Properties predicted by machine learning for materials that may not exist (not first-principles results)

an ML model of the study of adsorption in HSE06 (starting from r2SCAN's structures) predicts that the HfNbSb(101) surface (I4/mmm, No. 139) has a ΔE_F* (HSE06) of -2.6 eV.

ML-DFT (r2SCAN) gives Ti6O2As (Pnnm, No. 58) a plasma frequency of 2.1 eV.

ML-hybrid DFT (HSE06) gives a Ga-on-Sr antisite defect (GaSr) in Sr5Ga6O14 (P2_1/c, No. 14) (remark: further charges may be stable) an ε(0/+1) − Ev of 3.0 eV.

ML-r2SCAN+rVV10 with HSE06 band edges predicts that Ba2OTe(001) deposited on Bi2O2Te(101) has a valence-band edge of the film above that of the substrate of -0.5 eV.

ML-r2SCAN with HSE06 band edges predicts that N replacing O (NO) in Ba3ZnPtO6 (R-3c, No. 167) (remark: further charges may be stable) has an ε(0/+1) − Ev of 0.9 eV.

ML-DD-RSH-CAM predicts that Yb on La's site in La2O2Se (P-3m1) (remark: further charges may be stable) has an ε(−1/0) − Ev of 2.3 eV.

ML-r2SCAN+rVV10 with HSE06 band edges predicts that P4/nmm Ta2Se(001) on P42/nmc HfO2(100), fit 2 (remark: this method failed a lab check) has an n-type SBH of 3.4 eV.

ML-DFT (r2SCAN) gives SrReN3 (C2/c, No. 15) an ε(0) of 11.